A machine-learned model estimated all of the following values to approximate the stated functional; they are not calculations or measurements. Some random noise has been added.

Surrogate HSE06 puts the binding energy (cost of moving the two defects far apart, all species neutral) for a pair of adjacent defects in cuprite Cu2O comprising substitutional Re on the Cu site and one C atom in place of a host O atom at 2.75 eV.
Checked the surrogate HSE06 full dissociation energy (cost of separating the cluster into a vacancy and individual dopants, all neutral) for the vacancy-dopant cluster SbAsV in Ge and got about 2.9 eV.
Method: surrogate HSE06; property: pair binding energy (energy of the isolated neutral defects minus that of the neutral pair); structure: the nearest-neighbour configuration of an extra Ta atom between lattice sites and the Bi-on-O substitution in rutile GeO2; value: 0.3 eV.
Surrogate r2SCAN interfacial work of separation (both surfaces relaxed, impurity retained by the one that binds it more strongly) for the RuAl(110)/orthorhombic perovskite-type SrHfO3(001) junction incorporating 9.6 N atoms per square nanometre (remark: not checked against measurements): 1.1 J/m².
Turning to the defect formed when a vacant lattice site captures the Fe interstitial in germanium, the surrogate HSE06 pair stabilization energy (energy saved by combining two neutral defects into a neutral complex) amounts to 2.9 eV.
Within surrogate r2SCAN, the best-site segregation energy (interface minus semiconductor interior) for interstitial Cr at the boundary between Ge(001) and a film of Zr2Ag (relaxed from COD 1509570) (remark: an idealized interface) comes to -2.85 eV.
We report the surrogate HSE06 pair binding energy for a single Na interstitial with Ti at an interstitial site as its nearest neighbour in wurtzite ZnO (remark: all defects neutral) as about 1.0 eV.
The value we adopt for the surrogate HSE06 trapping energy (energy released when the neutral cluster binds one more neutral interstitial) of the dopant-decorated vacancy Si3V in germanium with the Pd_i defect attached is about 3.99 eV.
If you need the pair binding energy (energy of the isolated neutral defects minus that of the neutral pair) for one O atom in an interstitial position directly beside substitutional In on the Ge site in SiGe, ordered as zinc blende (the real alloy is random), surrogate HSE06 gives about 0.53 eV.
For the Sn(100)-on-SnO2(101) (rutile structure) interface carrying B at an areal density of 5.5 nm^-2 (remark: not checked against measurements), surrogate r2SCAN gives the impurity-modified work of separation as 0.09 J/m².
The surrogate HSE06 result for the pairwise binding energy of one H atom in an interstitial position immediately neighbouring the Au_Y substitutional defect in Y2O3 (remark: all defects neutral) is 4.34 eV.
For the K(110)/TaN-ended TaN(10-11) (tungsten carbide structure) interface with 12.9 atoms/nm² of F (remark: not checked against measurements), surrogate r2SCAN gives the interfacial work of separation (both surfaces relaxed, impurity retained by the one that binds it more strongly) as 0.0 J/m².
Turning to the B_i defect sitting between the Nb3Ge (A15) film and the Ge(111) surface (remark: an idealized interface), the surrogate r2SCAN segregation energy (energy change on moving the dopant from inside the semiconductor to its most stable interface site) amounts to about -2.5 eV.
Question: For zinc-blende ZnS with C on the S sublattice sitting right next to one Au atom in an interstitial position (remark: all defects neutral), what is the pair binding energy in surrogate HSE06? Answer: 2.6 eV.
[surrogate HSE06] The defect-defect binding energy for the nearest-neighbour pair of the Sr_Si substitutional defect and substitutional Pt on the Si site in SiGe, ordered as zinc blende (the real alloy is random) (remark: all defects neutral) is 1.3 eV.
Going by surrogate r2SCAN, the relaxed adhesion energy (work per area to split the interface, minimized over which surface keeps the impurity) for fluorite-type CaF2(111) covered first with a sheet density of 3.4e14 H atoms per cm² and then with Os(0001) (remark: not checked against measurements) should be 0.4 J/m2.
We consider a cluster of three Mg substituted next to a vacancy in Ge (Fd-3m) after capturing interstitial Mo, for which the surrogate HSE06 interstitial trapping energy (energy before capture minus energy after, neutral charge states throughout) is 2.57 eV.
[surrogate HSE06] The association energy (energy released on pairing, with all species neutral) for an interstitial Cl atom as a nearest neighbour of one Cd atom in place of a host Si atom in silicon is 1.32 eV.
